Surrogate-model predictions

When I4/mcm Ir3Si(101) on P-3m1 SrMg2As2(10-11) is calculated with ML-estimated r2SCAN+rVV10 (remark: this method failed a lab check: work of separation), the W_sep is 1.66 J/m2.
When cadmium(0001) on a C-ended ditungsten carbide (110) (ζ-Fe2N structure) substrate is calculated with ML-estimated r2SCAN+rVV10 (remark: this method has passed no lab check, and failed one on pairs that react), the W_sep is 1.69 J/m2.
We ran ML-estimated r2SCAN+rVV10 on tantalum oxynitride (100) covered by nickel monoaluminide (110) (remark: this method failed a lab check: work of separation) and found that its W_sep is 1.35 J/m2.
We ran ML-estimated r2SCAN+rVV10 on magnesium antimonide (01-11) covered by titanium aluminide (110) (remark: this method failed a lab check: work of separation) and found that its W_sep is 1.32 J/m2.
When Y5Ge3(10-10) covered by niobium(100) is calculated with ML-estimated r2SCAN+rVV10, the W_sep is 2.93 J/m2.
We ran ML-estimated r2SCAN+rVV10 on silver(111) covered by Ni3Sn4(001) and found that its W_sep is 1.82 J/m2.
When R-3 Mo3Te4(10-11) on Pm-3m AuZn(100) is calculated with ML-estimated r2SCAN+rVV10, the W_sep is 1.39 J/m2.
We ran ML-estimated r2SCAN+rVV10 on I41/amd NbBO4(110) on P63mc GaN(10-10) and found that its W_sep is 0.9 J/m2.
We ran ML-estimated r2SCAN+rVV10 on gallium antimonide (111)A covered by SrSn2As2(0001) (remark: this method failed a lab check: work of separation) and found that its W_sep is 0.83 J/m2.
When Nb2Se(001) covered by SrMg(110) is calculated with ML-estimated r2SCAN+rVV10, the W_sep is 1.29 J/m2.
When CuZn(110) on a SrO-ended strontium titanate (001) (cubic perovskite structure) substrate is calculated with ML-estimated r2SCAN+rVV10 (remark: this method failed a lab check: a work of adhesion's change between two substrates), the W_sep is 0.82 J/m2.
We ran ML-estimated r2SCAN+rVV10 on cubic lanthanum oxide (110) covered by tantalum nitride (10-11) (P-6m2) (remark: this method failed a lab check: work of separation) and found that its W_sep is 2.8 J/m2.
We ran ML-estimated r2SCAN+rVV10 on Ti3AlN(100) covered by niobium monoxide (100) and found that its W_sep is 4.61 J/m2.
We ran ML-estimated r2SCAN+rVV10 on Pnma IrSi(011) on P-3m1 PdTe2(0001) and found that its W_sep is 1.3 J/m2.
When P-3m1 Ta2C(10-10) on Pmn21 Cu2MgSiS4(110) is calculated with ML-estimated r2SCAN+rVV10 (remark: this method failed a lab check: work of separation), the W_sep is 2.44 J/m2.
When indium niobate (010) covered by scandium niobate (010) is calculated with ML-estimated r2SCAN+rVV10, the W_sep is 2.03 J/m2.
We ran ML-estimated r2SCAN+rVV10 on SrTl(110) covered by titanium disilicide (001) (Fddd) and found that its W_sep is 1.67 J/m2.
When Pm-3m Ti3InN(111) on Pnma Nb2C(100) is calculated with ML-estimated r2SCAN+rVV10, the W_sep is 3.73 J/m2.
We ran ML-estimated r2SCAN+rVV10 on Im-3m Nb(110) on I-42m Zr3GeO8(101) (remark: this method failed a lab check: work of separation) and found that its W_sep is 2.54 J/m2.
We ran ML-estimated r2SCAN+rVV10 on P63/mmc Hf(0001) on P-3m1 Sb2Te(0001) and found that its W_sep is 1.87 J/m2.
When P63/mmc La(0001) on Pnma YF3(010) is calculated with ML-estimated r2SCAN+rVV10 (remark: this method failed a lab check: work of separation), the W_sep is 0.77 J/m2.
We ran ML-estimated r2SCAN+rVV10 on palladium sulfide (001) covered by ruthenium dioxide (100) (remark: this method failed a lab check: work of separation) and found that its W_sep is 0.82 J/m2.
When magnesium oxide (100) covered by bismuth(01-12) is calculated with ML-estimated r2SCAN+rVV10 (remark: this method failed a lab check: work of separation), the W_sep is 0.32 J/m2.
We ran ML-estimated r2SCAN+rVV10 on Cu3Al(100) covered by Ti6O(0001) and found that its W_sep is 3.98 J/m2.
We ran ML-estimated r2SCAN+rVV10 on Ni(111) on BeAl2O4(100) (olivine structure) (remark: this method failed a lab check: a work of adhesion's change between two substrates) and found that its W_sep is 1.8 J/m2.
When strontium(111) on a N-ended tantalum nitride (11−21) (ε-TaN structure) substrate is calculated with ML-estimated r2SCAN+rVV10 (remark: this method has passed no lab check, and failed one on pairs that react), the W_sep is 2.33 J/m2.
When Rb2PtS2(013) covered by silicon(110) is calculated with ML-estimated r2SCAN+rVV10, the W_sep is 1.01 J/m2.
When lanthanum oxybromide (001) covered by rhodium silicide (100) is calculated with ML-estimated r2SCAN+rVV10 (remark: this method failed a lab check: work of separation), the W_sep is 0.37 J/m2.
We ran ML-estimated r2SCAN+rVV10 on IrGe(011) covered by Hf3AlN(001) and found that its W_sep is 3.58 J/m2.
When cesium hydride (110) covered by zirconium dodecaboride (110) is calculated with ML-estimated r2SCAN+rVV10 (remark: this method failed a lab check: work of separation), the W_sep is 0.97 J/m2.
We ran ML-estimated r2SCAN+rVV10 on vanadium aluminum carbide (0001) covered by trinickel silicide (100) and found that its W_sep is 5.95 J/m2.
We ran ML-estimated r2SCAN+rVV10 on Fm-3m Al(100) on Pm-3m SrTl(111) and found that its W_sep is 1.5 J/m2.